Estimated by a model fitted to DFT

Task: estimate the estimated r²SCAN+rVV10 result for a cubic Ge (100)/M'-GdTaO$_4$ (010) junction.
Answer: work of interfacial separation 0.57 J/m²

Task: estimate the estimated r²SCAN+rVV10 result for Pm-3m RuAl(100) on P63/mmc Ho(10-10).
Answer: work of interfacial separation 4.81 J/m²

Q: What does estimated r²SCAN+rVV10 give for TiCoSb(110) on a Tl2PtCl6(110) substrate?
A: The work of interfacial separation is 1.58 J/m².

Task: estimate the estimated r²SCAN+rVV10 result for P-3m1 Pr2O2S(01-11) on I4/mmm Sr3Ti2O7(001).
Answer: work of interfacial separation 0.96 J/m²